Surrogate-model predictions

- NbC (100) deposited on TaNi2 (001): ML-estimated r²SCAN+rVV10 work of interfacial separation 4.25 J/m²
- Ama2 Sr2SnS4(100) on F-43m CuCl(110): ML-estimated r²SCAN+rVV10 work of interfacial separation 0.57 J/m²
- CuAu (101) deposited on FeAl3Si2 (100): ML-estimated r²SCAN+rVV10 work of interfacial separation 2.74 J/m²
- MnPS3 (001) deposited on AlN (0001)A: ML-estimated r²SCAN+rVV10 work of interfacial separation 1.1 J/m²
- Pb (001) bonded to Hf-terminated orthorhombic perovskite-type SrHfO3 (101): ML-estimated r²SCAN+rVV10 (remark: this method failed a lab check: a work of adhesion's change between two substrates) work of separation (WoS) 0.66 J/m²
- Ru5Si3 (010) deposited on ZnCN2 (110): ML-estimated r²SCAN+rVV10 (remark: this method failed a lab check: work of separation) work of interfacial separation 1.23 J/m²
- NdCd (100) deposited on Ti8C5 (01-12): ML-estimated r²SCAN+rVV10 work of interfacial separation 2.22 J/m²
- DyH2 (111) deposited on Ti2N (110): ML-estimated r²SCAN+rVV10 work of interfacial separation 2.36 J/m²
- Ag (111) deposited on Y3TaO7 (110): ML-estimated r²SCAN+rVV10 (remark: this method failed a lab check: work of separation) work of interfacial separation 0.88 J/m²
- HfMo2 (100) deposited on ZnIn2Se4 (001): ML-estimated r²SCAN+rVV10 (remark: this method failed a lab check: work of separation) work of interfacial separation 3.1 J/m²
- ThIr5 (0001) deposited on Ta2Si (112): ML-estimated r²SCAN+rVV10 work of interfacial separation 6.63 J/m²
- TiRe (100) deposited on PtCoO2 (0001): ML-estimated r²SCAN+rVV10 work of interfacial separation 6.4 J/m²
- P-31c Ti3O(0001) on Pm-3m HfRu(111): ML-estimated r²SCAN+rVV10 work of interfacial separation 4.97 J/m²
- Pt (111) bonded to zircon-type YPO4 (100): ML-estimated r²SCAN+rVV10 (remark: this method failed a lab check: a work of adhesion's change between two substrates) work of separation (WoS) 0.85 J/m²
- Ni2Si (100) deposited on GdNbO4 (010): ML-estimated r²SCAN+rVV10 (remark: this method failed a lab check: work of separation) work of interfacial separation 1.32 J/m²
- CrB4 (001) deposited on NbIr3 (111): ML-estimated r²SCAN+rVV10 work of interfacial separation 4.8 J/m²